Estimated by a model fitted to DFT

Nb₂B₃(010) deposited on Ni₃P(110) was studied in estimated r²SCAN+rVV10, where its work of separation W_sep equals 3.9 J/m^2.
the SnO₂(110)–Ga(010) interface was studied in estimated r²SCAN+rVV10 (remark: this method failed a lab check: a work of adhesion's change between two substrates), where its work of separation W_sep equals 1.72 J/m^2.
Within estimated r²SCAN+rVV10, I41/amd TbVO4(100) on P42/nmc ZrO2(101) is found to have a work of separation W_sep of 1.38 J/m^2.
Within estimated r²SCAN+rVV10, FeRh(110) deposited on Al₄C₃(0001) (remark: this method failed a lab check: work of separation) is found to have a work of separation W_sep of 1.98 J/m^2.
Within estimated r²SCAN+rVV10, V₈N(100) deposited on Ru(101̄0) is found to have a work of separation W_sep of 6.08 J/m^2.
Within estimated r²SCAN+rVV10, I4/mmm Ba2ZrO4(110) on I-42d CuBS2(101) is found to have a work of separation W_sep of 1.06 J/m^2.
bcc W(110) deposited on Pt₃Te₄(0001) was studied in estimated r²SCAN+rVV10, where its work of separation W_sep equals 2.12 J/m^2.
Within estimated r²SCAN+rVV10, RhSi(110) deposited on BaAu₂P₄(001) (remark: this method failed a lab check: work of separation) is found to have a work of separation W_sep of 1.78 J/m^2.
Co₂Si(100) deposited on CaF₂(111) was studied in estimated r²SCAN+rVV10 (remark: this method failed a lab check: work of separation), where its work of separation W_sep equals 1.22 J/m^2.
YAg(110) deposited on Ac(111) was studied in estimated r²SCAN+rVV10, where its work of separation W_sep equals 1.75 J/m^2.
Within estimated r²SCAN+rVV10, R-3m PtCoO2(01-12) on Cmcm CsCuO(110) (remark: this method failed a lab check: work of separation) is found to have a work of separation W_sep of 0.63 J/m^2.
Ag(110) deposited on Ag₂SO₄(011) was studied in estimated r²SCAN+rVV10 (remark: this method failed a lab check: work of separation), where its work of separation W_sep equals 1.42 J/m^2.
Within estimated r²SCAN+rVV10, LuMg(100) deposited on hexagonal Co(101̄0) is found to have a work of separation W_sep of 3.6 J/m^2.
Pd₄Se(110) deposited on ThCl₄(100) was studied in estimated r²SCAN+rVV10 (remark: this method failed a lab check: work of separation), where its work of separation W_sep equals 0.76 J/m^2.
Cu₃Sn(100) deposited on Rb₂PtS₂(013) was studied in estimated r²SCAN+rVV10 (remark: this method failed a lab check: work of separation), where its work of separation W_sep equals 0.89 J/m^2.
Within estimated r²SCAN+rVV10, SnS₂(0001) deposited on HfPdSn(110) is found to have a work of separation W_sep of 1.8 J/m^2.